Estimates from a network trained on simulations for possibly hypothetical materials

BaSr2Ac6O12 (P-6, hexagonal) by ML-r2SCAN, quasi-harmonic to first order → average linear CTE at 300 K (r2SCAN) 11.5 10⁻⁶/K
Y3Mn2Pb15 (Cmm2, orthorhombic) by ML-r2SCAN → orientation-averaged linear expansion coefficient α(300 K) 20.5 10⁻⁶/K
perovskite NGO by ML-r2SCAN → orientation-averaged linear expansion coefficient α(300 K) 8.2 10⁻⁶/K
YMg4Ni2 (P4_2/mnm, tetragonal) by ML-r2SCAN, quasi-harmonic to first order → average linear CTE at 300 K (r2SCAN) 15.1 10⁻⁶/K
Cd4As4P2O7 (P21/m) by ML-r2SCAN → orientation-averaged linear expansion coefficient α(300 K) 8.8 10⁻⁶/K
Cs2LaCeIn2S7 (P-3m1, trigonal) by ML-r2SCAN → orientation-averaged linear expansion coefficient α(300 K) 14.4 10⁻⁶/K
NbTi4N5 (Immm, orthorhombic) by ML-r2SCAN, quasi-harmonic to first order → average linear CTE at 300 K (r2SCAN) 7.8 10⁻⁶/K
BaCdLa2O2F6 (R3m, rhombohedral) by ML-r2SCAN, quasi-harmonic to first order → average linear CTE at 300 K (r2SCAN) 15.5 10⁻⁶/K
AlSnN (P-3m1, trigonal) by ML-r2SCAN, quasi-harmonic to first order → average linear CTE at 300 K (r2SCAN) 8.1 10⁻⁶/K
RbB4CN3 (Cmcm, orthorhombic) by ML-r2SCAN → orientation-averaged linear expansion coefficient α(300 K) 6.6 10⁻⁶/K
Na5HfGa6As6P3 (P-1, triclinic) by ML-r2SCAN → orientation-averaged linear expansion coefficient α(300 K) 15.0 10⁻⁶/K
SnS (Pnma) by ML-r2SCAN+rVV10 → orientation-averaged linear expansion coefficient α(300 K) 13.5 10⁻⁶/K